Task: estimate the ML-r2SCAN with HSE06 band edges result for Li_Sr in rhombohedral As6O24SrZr4 [R-3] (optimal growth conditions for forming the defect) (remark: further charges may be stable).
Answer: ΔHf (EF = E_VBM + Eg/2) 0.01 eV